Machine-learning estimates, not calculations

[ML-estimated r²SCAN+rVV10] P213 PdGa(100) on Pca21 ZrO2(100) (remark: this method failed a lab check: work of separation): work of separation = 1.12 J/m²
[ML-estimated r²SCAN+rVV10] Fm-3m Rh(110) on P-3m1 MgO2H2(0001) (remark: this method failed a lab check: work of separation): work of separation = 0.62 J/m²